Machine-learning estimates, not calculations

La(001) on LaScO3(001) (orthorhombic perovskite structure) by estimated r2SCAN+rVV10 (remark: this method failed a lab check: a work of adhesion's change between two substrates) => reversible work per unit area to separate the interface into two free surfaces 1.4 J m⁻²
P63/mmc Hf3Al3C5(0001) on R-3m PtCoO2(01-12) by estimated r2SCAN+rVV10 => work per unit area to separate the interface into two free surfaces 3.47 J m⁻²
Cmcm vanadium monoboride (010)/R-3m RbSmO2(10-14) interface by estimated r2SCAN+rVV10 (remark: this method failed a lab check: work of separation) => work per unit area to separate the interface into two free surfaces 1.43 J m⁻²
Fm-3m aluminum(110)/P21 ditellurium pentoxide (100) interface by estimated r2SCAN+rVV10 (remark: this method failed a lab check: work of separation) => work per unit area to separate the interface into two free surfaces 3.31 J m⁻²
Pm-3n Cr3Si(110) on Pm-3m TbMg(110) by estimated r2SCAN+rVV10 => work per unit area to separate the interface into two free surfaces 3.2 J m⁻²
Pm-3m ErMg(111)/R3m molybdenum disulfide (0001) interface by estimated r2SCAN+rVV10 (remark: this method failed a lab check: work of separation) => work per unit area to separate the interface into two free surfaces 1.83 J m⁻²
I-42d copper gallium diselenide (110)/R3c BiAlO3(11-20) interface by estimated r2SCAN+rVV10 => work per unit area to separate the interface into two free surfaces 1.19 J m⁻²
I4/mcm dimolybdenum boride (211)/R-3m KDyS2(10-14) interface by estimated r2SCAN+rVV10 (remark: this method failed a lab check: work of separation) => work per unit area to separate the interface into two free surfaces 1.44 J m⁻²
ruthenium(0001)/rutile-structured silica(100) stack by estimated r2SCAN+rVV10 (remark: this method failed a lab check: a work of adhesion's change between two substrates) => reversible work per unit area to separate the interface into two free surfaces 0.48 J m⁻²
sodium(110)/sodium fluoride (001) stack by estimated r2SCAN+rVV10 (remark: this method failed a lab check: a work of adhesion's change between two substrates) => reversible work per unit area to separate the interface into two free surfaces 0.22 J m⁻²
Pm-3m CuAu3(100) on P42/mnm RuO2(100) by estimated r2SCAN+rVV10 => work per unit area to separate the interface into two free surfaces 1.69 J m⁻²
P6/mmm aluminum diboride (0001)/I4/mmm indium(110) interface by estimated r2SCAN+rVV10 => work per unit area to separate the interface into two free surfaces 1.26 J m⁻²
Im-3m Ta(110) on C2/c CaGa4O7(100) by estimated r2SCAN+rVV10 (remark: this method failed a lab check: work of separation) => work per unit area to separate the interface into two free surfaces 2.95 J m⁻²
P63/mmc Ti2GaN(0001)/P42/mnm ruthenium dioxide (101) interface by estimated r2SCAN+rVV10 => work per unit area to separate the interface into two free surfaces 5.85 J m⁻²
Ni(111) on Re-ended ReB2(0001) (rhenium diboride structure) by estimated r2SCAN+rVV10 (remark: this method has passed no lab check, and failed one on pairs that react) => reversible work per unit area to separate the interface into two free surfaces 5.16 J m⁻²
Pm-3m CuAu3(111)/R-3m strontium orthovanadate (0001) interface by estimated r2SCAN+rVV10 (remark: this method failed a lab check: work of separation) => work per unit area to separate the interface into two free surfaces 0.61 J m⁻²
Fd-3m YPt2(110)/I-42d copper gallium sulfide (110) interface by estimated r2SCAN+rVV10 (remark: this method failed a lab check: work of separation) => work per unit area to separate the interface into two free surfaces 1.84 J m⁻²
Pnnm Ti2Se(100)/I4/mcm diiron boride (001) interface by estimated r2SCAN+rVV10 => work per unit area to separate the interface into two free surfaces 4.12 J m⁻²
Im-3m iron(110)/Cmcm tin selenide (010) interface by estimated r2SCAN+rVV10 (remark: this method failed a lab check: work of separation) => work per unit area to separate the interface into two free surfaces 1.65 J m⁻²
Fm-3m gold(111)/Pna21 zinc chloride (010) interface by estimated r2SCAN+rVV10 (remark: this method failed a lab check: work of separation) => work per unit area to separate the interface into two free surfaces 0.5 J m⁻²
aluminum(111)/Ti-terminated Ti2SC(0001) stack by estimated r2SCAN+rVV10 (remark: this method has passed no lab check, and failed one on pairs that react) => reversible work per unit area to separate the interface into two free surfaces 3.65 J m⁻²
I41/a BaAu2O4(101)/C2/m yttrium disilicate (110) interface by estimated r2SCAN+rVV10 => work per unit area to separate the interface into two free surfaces 1.04 J m⁻²
Fm-3m Ir(111) on R-3m Ba3As2O8(0001) by estimated r2SCAN+rVV10 (remark: this method failed a lab check: work of separation) => work per unit area to separate the interface into two free surfaces 0.58 J m⁻²
I4/m Ti5Se4(110)/P63/mmc chromium aluminum carbide (10-10) interface by estimated r2SCAN+rVV10 => work per unit area to separate the interface into two free surfaces 1.04 J m⁻²